(010) orthorhombic CaSc<sub>16</sub>GaOs<sub>2</sub>Pt<sub>4</sub>Rh surface in Cmcm / ML-RPBE / adsorption energy of OOH calculated with the RPBE functional: 1.68 eV
(100) orthorhombic Ge<sub>2</sub>Ga surface in Imma / an ML model of the study of adsorption in HSE06+D4 (starting from r2SCAN's structures) / E<sub>ads</sub> of COOH (HSE06+D4): -0.87 eV
(001) tetragonal Ti<sub>3</sub>CrC<sub>4</sub> surface in I4/mmm / ML-RPBE / RPBE-calculated hydrogen adsorption energy ΔE_H*: -0.13 eV
In in Fm-3m, (110) surface / an ML model of the study of adsorption in HSE06 (starting from r2SCAN's structures) / HSE06 adsorption energy of OH: 0.22 eV
(001) monoclinic Sc<sub>3</sub>Co<sub>4</sub>Si<sub>6</sub> surface in C2/m / ML-RPBE / adsorption energy of CH<sub>3</sub> calculated with the RPBE functional: 0.33 eV
(0001) rhombohedral Pd<sub>3</sub>S<sub>8</sub> surface in R-3 / ML-RPBE / RPBE-calculated hydrogen adsorption energy ΔE_H*: -0.07 eV
Ca6Ni9Sb3TeAu2(101) surface in P-42m / ML-RPBE / RPBE-calculated carbon adsorption energy ΔE_C*: 2.40 eV
(103) tetragonal Ir<sub>16</sub>SnSi<sub>15</sub> surface in P4/mmm / ML-RPBE / RPBE-calculated sulfur adsorption energy ΔE_S*: -0.99 eV